# Properties predicted by machine learning for real and hypothetical materials

erbium(III) sulfide (Er2S3) in Cc, temp. 300 K
functional: ML-DFT-r2SCAN
median mean free path of heat carriers: 35.4 nm

Hf2MnFe3 in P63/mmc
functional: ML-DFT-r2SCAN
energy advantage of parallel spin alignment over the best alternative arrangement: 37 meV per magnetic atom